Approximate values from a learned model for materials that may not exist.

[ML-HSE06] As2InO7Tl in P-1, substitutional Si impurity at the As site (remark: further charges may be stable): transition level above valence band (+1/0) = 0.57 eV
[ML-r2SCAN] N6Si2Sr5 in C2/c, interstitial H atom (remark: further charges may be stable): transition level above valence band (+1/0) = 2.02 eV
[ML-r²SCAN with HSE06 band edges] K3BiSe3 in P213, Br on Se's site (remark: further charges may be stable): transition level above valence band (+1/0) = 1.77 eV
[ML-HSE06] MgCuP in Pnma, O on P's site (remark: further charges may be stable): transition level above valence band (+1/0) = 0.38 eV
[ML-r²SCAN with HSE06 band edges] GaKMo3O8 in P3m1, Mo-site vacancy (remark: further charges may be stable): transition level above valence band (+1/0) = 1.03 eV
[ML-HSE06] InNbO4 in P2/c, substitutional F impurity at the O site (remark: further charges may be stable): transition level above valence band (+1/0) = 4.03 eV
[ML-r²SCAN with HSE06 band edges] HfO2 in P21/c, substitutional Nb impurity at the Hf site (remark: further charges may be stable): transition level above valence band (+1/0) = 3.65 eV
[ML-HSE06] Bi4Hf3S24Tb4Zr3 in P1, Zr on the Bi site (remark: further charges may be stable; 4f levels left out): transition level above valence band (+1/0) = 1.82 eV